Estimated by a model fitted to DFT

- W5Si3 (110) [I4/mcm]/Nb4O5 (100) [P42/nmc]: surrogate r²SCAN+rVV10 interface separation energy 3.76 J/m^2
- YB6 (110) [Pm-3m]/HfO2 (100) [P42/nmc]: surrogate r²SCAN+rVV10 (remark: this method failed a lab check: work of separation) interface separation energy 1.57 J/m^2
- TiIr3 (110) [Pm-3m]/Sb2S3 (101) [Pnma]: surrogate r²SCAN+rVV10 (remark: this method failed a lab check: work of separation) interface separation energy 2.84 J/m^2
- P21/m Pt6Si5(001) on Fm-3m LaBi(100): surrogate r²SCAN+rVV10 interface separation energy 1.84 J/m^2
- TbHg (111) [Pm-3m]/InSe (0001) [P63/mmc]: surrogate r²SCAN+rVV10 (remark: this method failed a lab check: work of separation) interface separation energy 1.92 J/m^2
- NbB (111) [Cmcm]/TiAl (001) [P4/mmm]: surrogate r²SCAN+rVV10 interface separation energy 5.16 J/m^2
- Sr (0001) [P63/mmc]/Ho (10-11) [P63/mmc]: surrogate r²SCAN+rVV10 interface separation energy 1.38 J/m^2
- TaNi2 (112) [I4/mmm]/InTe (110) [Fm-3m]: surrogate r²SCAN+rVV10 interface separation energy 2.39 J/m^2
- R-3c LaCuO3(01-12) on Fd-3m HfW2(100): surrogate r²SCAN+rVV10 interface separation energy 8.14 J/m^2
- TiSi2 (111) [Fddd]/YGe3 (010) [Cmcm]: surrogate r²SCAN+rVV10 interface separation energy 2.3 J/m^2
- Pt (110) [Fm-3m]/LiZnN (110) [F-43m]: surrogate r²SCAN+rVV10 (remark: this method failed a lab check: work of separation) interface separation energy 2.9 J/m^2
- Au (111) on a V-ended V3Si (111) (A15 type) substrate: surrogate r²SCAN+rVV10 (remark: this method has passed no lab check, and failed one on pairs that react) work of interfacial separation per unit area 3.42 J/m^2